Estimates, from a fitted model

# ML-estimated band gap [electronvolts]; ML-estimated ΔH_f [eV/atom]; ML-estimated thermal conductivity κ [W/mK]; ML-estimated Debye temperature [kelvins]
Rb2Li0.95Ag0.05NbS4 is 2.87 -1.36 0.92 184
K2Ag3P3O10 is 3.89 -2.00 1.13 282
MnTl4Cl6 (space group R-3c, no. 167) is 3.56 -1.22 0.437 139
Tl2Be3B2S9 is 2.81 -0.71 1.71 271
RbBe2Ga3O7 is 4.92 -2.48 4.07 448
Na4ScSO6Cl is 5.76 -2.42 1.46 406
Y2NiO4 (space group Cmce, no. 64) is 3.55 -3.11 3.61 454
Li0.08Te0.92 is 0.44 -0.11 2.04 155
SrNd0.2Gd1.8CuO5 is 2.28 -3.01 1.90 390
Cu1.22Al0.78Se1.9 is 2.18 -0.68 2.43 255
Cs5Ru6O22 is 1.46 -1.18 1.68 159
Rb6Y2Sb3H3O15 is 4.02 -2.13 1.16 298
Na0.6K2.4Sb is 1.04 -0.52 0.93 189
Cu2Sn0.57Ge0.43Se3 is 0.74 -0.31 1.70 240
Na2SrSiS4 is 4.33 -1.56 1.53 298
PrGa3C3 is 0.86 -0.18 7.1 480
La3.2Pr0.8Se3O4 is 1.77 -3.05 2.01 274
Ga0.026Ge0.969Mo0.005S0.02O1.98 is 4.64 -1.93 11.8 445
CeFe3B4O12 is 2.43 -2.49 6.3 538
In2BSb2.3As0.7O12 is 3.47 -1.83 4.97 391
Sr1.7Eu0.3AlS6 is 2.08 -1.55 1.20 275
O0.1S1.9Ti1.007 is 0.70 -1.50 3.97 333
Ca2CdS3 is 3.31 -1.83 2.33 313
FeCu0.04Ag0.96Se2 is 0.29 -0.29 2.43 184